Q: What does ML-HSE06 give for Si on Ga's site in BaGaF5 [P212121] (remark: further charges may be stable)?
A: The donor level (0/+) above Ev is 7.01 eV.

Task: estimate the ML-r2SCAN with HSE06 band edges result for the point defect Liᵢ in cubic Li₃TaO₄ [I4̄3m] (remark: further charges may be stable).
Answer: donor level (0/+) above Ev 5.12 eV

Task: estimate the ML-r2SCAN with HSE06 band edges result for the point defect Alᵢ in tetragonal Al₂AsP [I4̄2d] (remark: further charges may be stable).
Answer: donor level (0/+) above Ev 2.05 eV

Task: estimate the ML-DD-RSH-CAM result for O vacancy in ZnAlON [Pca21] (remark: further charges may be stable).
Answer: donor level (0/+) above Ev 2.28 eV

Task: estimate the ML-HSE06 result for Zn on Te's site in MgZn3Te4 [I-42m] (remark: further charges may be stable).
Answer: donor level (0/+) above Ev 1.10 eV

Task: estimate the ML-DD-RSH-CAM result for the point defect V_P in monoclinic Mg₂Si₂AsP₃ [C2] (remark: further charges may be stable).
Answer: donor level (0/+) above Ev 1.11 eV

Task: estimate the ML-DD-RSH-CAM result for the point defect V_O in triclinic C₇H₉Cl₄Hg₂NO [P1̄] (remark: further charges may be stable).
Answer: donor level (0/+) above Ev 1.78 eV

Task: estimate the ML-r2SCAN+rVV10 with HSE06 band edges result for the point defect Sn_Sb in monoclinic CsLi₁₁TaSb₃S₁₆ [P2₁] (remark: further charges may be stable).
Answer: donor level (0/+) above Ev 0.86 eV